Surrogate-model predictions

P63/mmc Tm(10-11) on Pm-3m CsBr(100) / ML-r²SCAN+rVV10 (remark: this method failed a lab check: work of separation) / work of separation: 0.62 J/m²
Pb(100) deposited on Bi2O2Se(112) / ML-r²SCAN+rVV10 (remark: this method failed a lab check: work of separation) / work of separation: 0.6 J/m²
GdSb(100) deposited on PrBr3(11-20) / ML-r²SCAN+rVV10 (remark: this method failed a lab check: work of separation) / work of separation: 0.47 J/m²
ZrRh3(100) deposited on rhombohedral LaAlO3(01-12) / ML-r²SCAN+rVV10 (remark: this method failed a lab check: work of separation) / work of separation: 1.83 J/m²
Ru7B3(0001) deposited on Li2Se(111) / ML-r²SCAN+rVV10 (remark: this method failed a lab check: work of separation) / work of separation: 1.55 J/m²
InGaO3(10-12) deposited on MnF2(110) / ML-r²SCAN+rVV10 / work of separation: 1.32 J/m²
Pm-3m ScAl3(110) on P6/mmm YSi2(10-10) / ML-r²SCAN+rVV10 / work of separation: 2.32 J/m²
Al3Sc(111)–Ta-terminated TaB2(0001) (aluminium diboride structure) interface / ML-r²SCAN+rVV10 (remark: this method has passed no lab check, and failed one on pairs that react) / work of separation: 3.98 J/m²